Machine-learning estimates, not calculations

Within ML-estimated HSE06, Ga on In's site next to Li on In's site in bixbyite In2O3 in Ia-3 is found to have a pairing energy (energy released on pairing) for (Ga_{In}–Li_{In})′′ formed from Ga_{In}^× + Li_{In}′′ of 0.05 eV.